Estimated by a model fitted to DFT

{"formula": "zinc-blende SiC", "case": "pair made of an interstitial vanadium atom and an interstitial fluorine atom", "xc": "ML-HSE", "binding energy (positive if they attract) (between neutral defects) [eV]": 3.14}
{"formula": "GaP", "case": "W_Ga-Cl_P", "xc": "surrogate HSE", "binding energy (positive if they attract) (Cl_P(0) + W_Ga(0) → Cl_P–W_Ga(0)) [eV]": 1.12}
{"formula": "A-La2O3", "case": "F_i-Zn_La", "xc": "ML-predicted HSE", "binding energy (positive if they attract) (Zn_La(0) + F_i(0) → Zn_La–F_i(0)) [eV]": 0.86}
{"formula": "alpha-Al2O3", "sg": "R-3c", "case": "Mn on Al's site next to W on Al's site", "xc": "surrogate HSE", "remark": "shallow levels aren't counted", "transition level above valence band (+3/+2) [eV]": 1.96}